Throughout this document, values are a machine-learned model's estimates of what the named functional would produce, not calculations or measurements. Some random noise has been added.

ML-estimated HSE06 hybrid DFT predicts the E_bind for neutral defects (energy released on pairing) for H on O's site next to Li on Be's site in wurtzite BeO (P63mc) to be about 2.3 eV.
[ML-estimated HSE06 hybrid DFT] The binding energy (positive if they attract) (between neutral defects) for the Li interstitial adjacent to the Pt interstitial in quartz-type GeO₂ is about 1.5 eV.
For As on S's site next to C on S's site in zinc-blende ZnS (F-43m), the Eb for neutral pair from neutral constituents (positive = bound) at the ML-estimated HSE06 hybrid DFT level of theory is about 1.01 eV.
Our ML-estimated HSE06 hybrid DFT estimate of the binding energy E_b for neutral defects (positive = bound) for a Ge atom occupying a Ga lattice site next to a Si atom occupying a N lattice site in wurtzite gallium(III) nitride is 2.5 eV.
We report the ML-estimated HSE06 hybrid DFT binding energy for the nearest-neighbour configuration of an added platinum atom on top of the layer and hydrogen at a site normally held by Se in ML WSe₂ (remark: all defects neutral) as 3.0 eV.
For the binding energy for neutral defects (isolated defects minus complex) of the Na_In–Si_In pair in InP (indium monophosphide), ML-estimated HSE06 hybrid DFT yields 1.8 eV.
Property: binding energy of the complex (neutral defects, positive means attraction); system: Ag on Ca's site next to N on F's site in CaF2 (Fm-3m); ML-estimated HSE06 hybrid DFT value: 1.4 eV.
The ML-estimated HSE06 hybrid DFT number for the binding energy (positive if they attract) (between neutral defects) of interstitial Fe next to interstitial Hf in cubic BAs (F-43m) is 1.5 eV.
This section concerns the Cl-W pair (Cl_O–W_Hf) in tetragonal hafnium silicate (#141), whose complex binding energy for neutral defects (energy released on pairing) in ML-estimated HSE06 hybrid DFT is 4.7 eV.
Modelling the nearest-neighbour pair of calcium on the Mo sublattice and gold substituting for Mo in ML MoS₂ (remark: all defects neutral) with ML-estimated HSE06 hybrid DFT, one finds that the defect-pair binding energy is 0.58 eV.
ML-estimated HSE06 hybrid DFT | the Bᵢ–Sn_{Y} complex in cubic Y₂O₃ | binding energy (positive if they attract) (between neutral defects) | about 1.18 eV
ML-estimated HSE06 hybrid DFT puts the complex binding energy (neutral pair from neutral constituents, energy cost of separating the pair) for Ni on Ca's site next to Ru on Ca's site in CaF2 (Fm-3m) at about 1.6 eV.
Note on a defect pair of P substituting for Y and P substituting for Y in cubic Y2O3: binding energy for neutral pair from neutral constituents (positive = bound) with ML-estimated HSE06 hybrid DFT is 1.44 eV.
[ML-estimated HSE06 hybrid DFT] The binding energy (positive if they attract) (between neutral defects) for the complex formed by an interstitial Cr atom and an interstitial vanadium atom in rhombohedral LaAlO3 (R-3c) is about 2.4 eV.
ML-estimated HSE06 hybrid DFT pairing energy (neutral defects, energy released on pairing) for a Re–Si defect pair (Re<sub>W</sub>–Si<sub>Se</sub>) in 2H-WSe<sub>2</sub> (P6<sub>3</sub>/mmc): 0.7 eV.
